Estimates, from a fitted model

# ML-estimated thermal conductivity κ [W/(m K)]; ML-estimated average volume per atom [Å³]; ML-estimated hardness [GPa]; ML-estimated formation enthalpy [eV/atom]; ML-estimated bulk modulus [GPa]
Rb₃ScTlBi₃Te₈ 0.372, 36.2, 0.9, -0.70, 24.7
Na6LaW2N7 2.16, 15.44, 4.3, -0.69, 62
Nd0.01Gd0.99VO4 (I41/amd) 8.3, 13.77, 6.1, -3.16, 123
HoAsPd 2.22, 19.02, 4.5, -1.25, 114
Ti0.1Ta1.9C0.985 29.8, 13.66, 12, -0.66, 261
CuBiSBr₂ 0.73, 24.7, 0.9, -0.55, 34.3
LiSb₂F₇ 1.04, 14.92, 1.8, -2.54, 23.7
rhombohedral CaGa₂SiSe₆ (R3) 0.81, 24.9, 4.1, -1.02, 40.3